These calculated values have been blurred a little, so none is exact

When a C-on-N substitution (C_N) in c-boron nitride is calculated with approximate HSE06, the charge-state transition level (+1/0) referenced to the VBM is 0.78 eV.